Estimates for ideal, clean interfaces

When P4/mbm Nb3B2(110) on Pmmn Cu3Al(021) is calculated with ML-predicted r2SCAN+rVV10, the work of separation (WoS) is 3.79 J m⁻².
We ran ML-predicted r2SCAN+rVV10 on TiAl(101) (P4/mmm) on top of Cs(110) (Im$\bar{3}$m) and found that its work of separation (WoS) is 0.74 J m⁻².
We ran ML-predicted r2SCAN+rVV10 on Pt$_{3}$Si(11$\bar{1}$) (C2/m) on top of AlO$_{2}$H(100) (Pnma) (remark: this method failed a lab check: work of separation) and found that its work of separation (WoS) is 0.47 J m⁻².
We ran ML-predicted r2SCAN+rVV10 on Ta$_{3}$AlC$_{2}$(0001) (P6$_{3}$/mmc) on top of Pd$_{3}$Sn(100) (Pm$\bar{3}$m) and found that its work of separation (WoS) is 4.89 J m⁻².
When TiS$_{3}$(001) (P2$_{1}$/m) on top of BaF$_{2}$(110) (Fm$\bar{3}$m) is calculated with ML-predicted r2SCAN+rVV10, the work of separation (WoS) is 0.28 J m⁻².
When Ag$_{2}$ZnSnS$_{4}$(001) (I$\bar{4}$2m) on top of LiZnP(110) (F$\bar{4}$3m) is calculated with ML-predicted r2SCAN+rVV10, the work of separation (WoS) is 0.76 J m⁻².
When ZnAl$_{2}$O$_{4}$(100) (Fd$\bar{3}$m) on top of Ga$_{2}$AsP(001) (P$\bar{4}$m2) [zincblende (100)] is calculated with ML-predicted r2SCAN+rVV10, the work of separation (WoS) is 2.1 J m⁻².
We ran ML-predicted r2SCAN+rVV10 on BeS(110) (F$\bar{4}$3m) on top of SrS$_{2}$(112) (I4/mcm) and found that its work of separation (WoS) is 0.6 J m⁻².
We ran ML-predicted r2SCAN+rVV10 on WC(11$\bar{2}$0) (P$\bar{6}$m2) on top of LaNi$_{2}$(111) (Fd$\bar{3}$m) and found that its work of separation (WoS) is 3.59 J m⁻².
We ran ML-predicted r2SCAN+rVV10 on TiB$_{2}$(0001) (P6/mmm) on top of MnTiO$_{3}$(0001) (R$\bar{3}$) (remark: this method failed a lab check: work of separation) and found that its work of separation (WoS) is 3.45 J m⁻².
We ran ML-predicted r2SCAN+rVV10 on Th(100) (Fm$\bar{3}$m) on top of KLaO$_{2}$(10$\bar{1}$4) (R$\bar{3}$m) (remark: this method failed a lab check: work of separation) and found that its work of separation (WoS) is 0.76 J m⁻².
When P63/mmc Tc(0001) on Fm-3m ThN(100) is calculated with ML-predicted r2SCAN+rVV10, the work of separation (WoS) is 2.86 J m⁻².